A fitted model's guesses for known or invented materials (not simulated directly).

| Crystal | Functional | Remark | Hole barrier [eV] |
|---|---|---|---|
| 6H-SiC(0001) with a RuZn3 overlayer | ML-r²SCAN with HSE06 band edges | this method failed a lab check | 1.74 |
| 6H-SiC(000-1) with a La4Rh3 overlayer | ML-r²SCAN with HSE06 band edges | this method failed a lab check | 1.21 |
| InP(001) with a ZrZn2 overlayer | ML-r²SCAN with HSE06 band edges | this method failed a lab check | 1.11 |
| GaN(10-10) with a Co2P overlayer | ML-r²SCAN with HSE06 band edges | this method failed a lab check | 2.23 |